Estimates for ideal, clean interfaces

We ran ML-r2SCAN+rVV10 on Ca4Bi2O(001)/CaO(100) and found that its work of interfacial separation is 0.72 J m⁻². When Ti3O(0001)/hexagonal C(0001) is calculated with ML-r2SCAN+rVV10, the work of interfacial separation is 1.9 J m⁻². We ran ML-r2SCAN+rVV10 on Ir(111) on NiGe(210) (MnP structure) (remark: this method has passed no lab check, and failed one on pairs that react) and found that its work of separation (WoS) is 3.4 J m⁻². We ran ML-r2SCAN+rVV10 on hexagonal YSi2(10-10)/NbGe2(10-10) and found that its work of interfacial separation is 2.39 J m⁻². When C2/m MnPS3(001) on Pnnm OsP2(010) is calculated with ML-r2SCAN+rVV10, the work of interfacial separation is 0.38 J m⁻². When hexagonal La(0001)/Cu6Sn5(001) is calculated with ML-r2SCAN+rVV10, the work of interfacial separation is 2.46 J m⁻². We ran ML-r2SCAN+rVV10 on NbAs2(20-1)/Ga3PO7(11-20) (remark: this method failed a lab check: work of separation) and found that its work of interfacial separation is 1.57 J m⁻². When Cu(111) deposited on Al-ended Ta2AlC(0001) is calculated with ML-r2SCAN+rVV10 (remark: this method has passed no lab check, and failed one on pairs that react), the work of separation (WoS) is 3.43 J m⁻². We ran ML-r2SCAN+rVV10 on NiAl(110)/KPrS2(10-14) (remark: this method failed a lab check: work of separation) and found that its work of interfacial separation is 0.91 J m⁻². We ran ML-r2SCAN+rVV10 on Sr3P2O8(0001)/CaMg2Sb2(0001) and found that its work of interfacial separation is 0.76 J m⁻². When Sc2S3(001)/NaI(110) is calculated with ML-r2SCAN+rVV10, the work of interfacial separation is 0.47 J m⁻². We ran ML-r2SCAN+rVV10 on Na(100)/Y2C3(100) and found that its work of interfacial separation is 0.8 J m⁻². When I4/mmm TiAl3(112) on Fm-3m HfB12(110) is calculated with ML-r2SCAN+rVV10, the work of interfacial separation is 4.08 J m⁻². When Sr2Nb5O9(001)/Ni3S2(10-11) is calculated with ML-r2SCAN+rVV10, the work of interfacial separation is 1.63 J m⁻². We ran ML-r2SCAN+rVV10 on DyH2(111)/Ba2PbO4(001) (remark: this method failed a lab check: work of separation) and found that its work of interfacial separation is 1.83 J m⁻². We ran ML-r2SCAN+rVV10 on YSi(010)/Mg2Si(110) (remark: this method failed a lab check: work of separation) and found that its work of interfacial separation is 1.73 J m⁻². When Ti(0001)/CaAg(010) is calculated with ML-r2SCAN+rVV10, the work of interfacial separation is 1.99 J m⁻². When Ta2Ni(110)/Sr(10-10) is calculated with ML-r2SCAN+rVV10, the work of interfacial separation is 2.34 J m⁻². We ran ML-r2SCAN+rVV10 on R-3m KHoS2(10-14) on Pnma SnS(100) and found that its work of interfacial separation is 0.58 J m⁻². We ran ML-r2SCAN+rVV10 on MnTe(10-10)/TaON(11-1) and found that its work of interfacial separation is 0.48 J m⁻². We ran ML-r2SCAN+rVV10 on Cr2AlC(10-10)/CuGaSe2(101) (remark: this method failed a lab check: work of separation) and found that its work of interfacial separation is 1.35 J m⁻². When Pm-3m Ti3InN(111) on C2/m CuAl(001) is calculated with ML-r2SCAN+rVV10, the work of interfacial separation is 3.07 J m⁻². We ran ML-r2SCAN+rVV10 on Hf(0001)/orthorhombic perovskite BaTiO3(100) (remark: this method failed a lab check: work of separation) and found that its work of interfacial separation is 3.06 J m⁻². When HfN(100)/triclinic HfZrO4(001) [baddeleyite (001)] is calculated with ML-r2SCAN+rVV10 (remark: this method failed a lab check: work of separation), the work of interfacial separation is 2.32 J m⁻².